Estimates from a network trained on simulations for known or invented materials (not calculations).

Crystal, Symmetry, Functional, Predicted band gap [eV]
BVTe2, "Pm, monoclinic", ML-HSE, 0.00
K2TlPaS4, "P2/m, monoclinic", ML-HSE, 1.71